HgZnO2 (R-3m) by ML-r2SCAN meta-GGA => IR intensity summed over all modes 1940 km/mol
BaCaCdAs2 (Cmc21) by ML-r2SCAN+rVV10 and r2SCAN => IR intensity summed over all modes 1412 km/mol
Sr3AlAs3 (Cmce) by ML-r2SCAN+rVV10 and r2SCAN => IR intensity summed over all modes 2186 km/mol
CaHf2O2(AsO4)2 (P21/c) by ML-r2SCAN meta-GGA => IR intensity summed over all modes 13164 km/mol
KAl11O16(OH)2 (R-3m) by ML-r2SCAN meta-GGA => IR intensity summed over all modes 22209 km/mol
RbMg(CO3)F (P-62m) by ML-r2SCAN meta-GGA => IR intensity summed over all modes 3758 km/mol
Sr3Zr6O9N4 (P3) by ML-r2SCAN meta-GGA => IR intensity summed over all modes 30135 km/mol
La16As2O16Te3Se2 (Immm) by ML-r2SCAN meta-GGA => IR intensity summed over all modes 27177 km/mol
Na4LuB3F16 (I41/a) by ML-r2SCAN meta-GGA => IR intensity summed over all modes 7428 km/mol
Co2Sc2O7 (I41/amd) by ML-r2SCAN+U and HSE06 => IR intensity summed over all modes 11643 km/mol
Sb2Te5 (P2/m) by ML-r2SCAN meta-GGA => IR intensity summed over all modes 2324 km/mol
Lu2CuFeO5 (P-6m2) by ML-r2SCAN+U and HSE06 => IR intensity summed over all modes 6212 km/mol
Cs3InSbAs (Ima2) by ML-r2SCAN+rVV10 and r2SCAN => IR intensity summed over all modes 745 km/mol
Hg2Ta2S6 (C2/m) by ML-r2SCAN+rVV10 and r2SCAN => IR intensity summed over all modes 2702 km/mol
SrZn2BeO4 (I-42m) by ML-r2SCAN and HSE06 => IR intensity summed over all modes 5033 km/mol
Ca3Al3InP18 (P-43m) by ML-r2SCAN+rVV10 and r2SCAN => IR intensity summed over all modes 5984 km/mol